These calculated values have been blurred a little, so none is exact.

As for the (Sc_Ti + Sc_Ti) complex in antiferrodistortive STO (remark: sensitive to the host's soft mode; the perfect host can distort, which the reference lacks), the trap level E_t − E_v (0/2−) with approximate HSE06 comes out at about 1.2 eV.
Going by approximate r²SCAN, the trap level E_t − E_v (+/0) for a vacancy of Ga next to a vacancy of P in zinc-blende GaP (F-43m) should be about 0.72 eV.
Estimated trap level E_t − E_v (−/3−) for the (Ti_Al + Ga_Al) complex in sapphire (aluminum oxide) (approximate r²SCAN): 6.69 eV.
In the case of the (Ta_Hf + N_O) complex in HZO (Pc, an ordered alloy), the trap level E_t − E_v (0/−) from approximate r²SCAN is 4.02 eV.
If approximate r²SCAN is used for the (Zn_Ga + Be_Ga) complex in CuAu-I ordered GaInAs2 (P-4m2, an ordered alloy) (remark: at or just beyond a band edge in HSE06), the resulting trap level E_t − E_v (0/2−) is -0.2 eV.
